Surrogate-model predictions

{"formula": "monoclinic hafnium dioxide", "sg": "P2₁/c", "case": "O interstitial next to Al on the Hf site", "xc": "ML-estimated DFT-HSE06", "remark": "shallow levels aren't counted", "transition level (-/3-) above Ev [eV]": 2.78}